Machine-learning estimates, not calculations

{"formula": "Pm-3m YMg(100) on I41/a SrWO4(101)", "xc": "ML-r²SCAN+rVV10", "remark": "this method failed a lab check: work of separation", "W_sep [J/m^2]": 1.2}
{"formula": "tetragonal Zr2Ni (110) grown on hexagonal Hf (10-10)", "xc": "ML-r²SCAN+rVV10", "W_sep [J/m^2]": 3.5}
{"formula": "Pm-3n Mo3Ge(110) on C2/m TaAs2(20-1)", "xc": "ML-r²SCAN+rVV10", "W_sep [J/m^2]": 3.4}
{"formula": "Fm-3m Pb(100) on P63/mmc Ru(10-11)", "xc": "ML-r²SCAN+rVV10", "W_sep [J/m^2]": 2.7}
{"formula": "tetragonal CuInTe2 (110) grown on orthorhombic ThSe2 (101)", "xc": "ML-r²SCAN+rVV10", "W_sep [J/m^2]": 0.6}
{"formula": "Al (001) bonded to TiO2-ended BaTiO3 (001)", "xc": "ML-r²SCAN+rVV10", "remark": "this method failed a lab check: a work of adhesion's change between two substrates", "W_sep [J/m^2]": 1.4}
{"formula": "orthorhombic PtGe2 (101) grown on tetragonal CuAlS2 (110)", "xc": "ML-r²SCAN+rVV10", "remark": "this method failed a lab check: work of separation", "W_sep [J/m^2]": 0.9}
{"formula": "cubic GaAs (100) grown on cubic ZnAl2O4 (100)", "xc": "ML-r²SCAN+rVV10", "W_sep [J/m^2]": 2.2}
{"formula": "orthorhombic NiSi (011) grown on tetragonal Ba2OTe (001)", "xc": "ML-r²SCAN+rVV10", "remark": "this method failed a lab check: work of separation", "W_sep [J/m^2]": 0.9}
{"formula": "cubic TmAu (110) grown on tetragonal MnAl (001)", "xc": "ML-r²SCAN+rVV10", "W_sep [J/m^2]": 2.6}
{"formula": "cubic TiIr3 (100) grown on cubic Cu3TaS4 (100)", "xc": "ML-r²SCAN+rVV10", "remark": "this method failed a lab check: work of separation", "W_sep [J/m^2]": 2.1}
{"formula": "W (110) (Pm-3n) grown on cubic Ta3Al2C (110)", "xc": "ML-r²SCAN+rVV10", "W_sep [J/m^2]": 5.5}
{"formula": "hexagonal PbI2 (0001) grown on cubic BaO (100)", "xc": "ML-r²SCAN+rVV10", "W_sep [J/m^2]": 0.3}
{"formula": "cubic ZrC (100) grown on cubic BP (110)", "xc": "ML-r²SCAN+rVV10", "remark": "this method failed a lab check: work of separation", "W_sep [J/m^2]": 1.6}
{"formula": "cubic HfMo2 (100) grown on orthorhombic BiCuS2 (001)", "xc": "ML-r²SCAN+rVV10", "remark": "this method failed a lab check: work of separation", "W_sep [J/m^2]": 3.6}
{"formula": "Fm-3m Be2C(111) on Pm-3m TlCl(110)", "xc": "ML-r²SCAN+rVV10", "W_sep [J/m^2]": 0.5}
{"formula": "Al (111) bonded to Sr-ended SrVO3 (001)", "xc": "ML-r²SCAN+rVV10", "remark": "this method has passed no lab check, and failed one on pairs that react", "W_sep [J/m^2]": 0.9}
{"formula": "hexagonal C (0001) grown on orthorhombic Y4C5 (010)", "xc": "ML-r²SCAN+rVV10", "W_sep [J/m^2]": 0.9}
{"formula": "cubic Li2AgSb (100) grown on cubic CdTe (100)", "xc": "ML-r²SCAN+rVV10", "W_sep [J/m^2]": 1.2}
{"formula": "orthorhombic BiTi8O7 (010) grown on hexagonal Zn (10-10)", "xc": "ML-r²SCAN+rVV10", "W_sep [J/m^2]": 1.3}
{"formula": "cubic TaC (100) grown on tetragonal In (101)", "xc": "ML-r²SCAN+rVV10", "W_sep [J/m^2]": 1.2}
{"formula": "rhombohedral InF3 (10-14) grown on hexagonal GaN (11-20)", "xc": "ML-r²SCAN+rVV10", "W_sep [J/m^2]": 2}
{"formula": "tetragonal MnIr (110) grown on rhombohedral RbErS2 (0001)", "xc": "ML-r²SCAN+rVV10", "remark": "this method failed a lab check: work of separation", "W_sep [J/m^2]": 0.4}
{"formula": "orthorhombic MoP2 (010) grown on hexagonal Ti (10-11)", "xc": "ML-r²SCAN+rVV10", "W_sep [J/m^2]": 4.7}
{"formula": "tetragonal GdVO4 (100) grown on hexagonal CaIn2P2 (0001)", "xc": "ML-r²SCAN+rVV10", "W_sep [J/m^2]": 0.9}
{"formula": "hexagonal ScB2 (10-11) grown on cubic Cu3Au (110)", "xc": "ML-r²SCAN+rVV10", "W_sep [J/m^2]": 3.2}
{"formula": "Ni(001) on CaSnO3(001) (orthorhombic perovskite structure)", "xc": "ML-r²SCAN+rVV10", "remark": "this method failed a lab check: a work of adhesion's change between two substrates", "W_sep [J/m^2]": 2.2}
{"formula": "Be (0001) bonded to Mo2N (101)", "xc": "ML-r²SCAN+rVV10", "remark": "this method has passed no lab check, and failed one on pairs that react", "W_sep [J/m^2]": 3.4}
{"formula": "TaN (10-10) (P-6m2) grown on orthorhombic SrNbO3 (101)", "xc": "ML-r²SCAN+rVV10", "W_sep [J/m^2]": 2.4}
{"formula": "rhombohedral PtCoO2 (01-12) grown on cubic NdTe (100)", "xc": "ML-r²SCAN+rVV10", "W_sep [J/m^2]": 2.2}
{"formula": "Fd-3m YRh2(111) on Immm RbO(011)", "xc": "ML-r²SCAN+rVV10", "remark": "this method failed a lab check: work of separation", "W_sep [J/m^2]": 1.1}
{"formula": "rhombohedral Sb (01-15) grown on monoclinic MgV2O6 (001)", "xc": "ML-r²SCAN+rVV10", "remark": "this method failed a lab check: work of separation", "W_sep [J/m^2]": 0.3}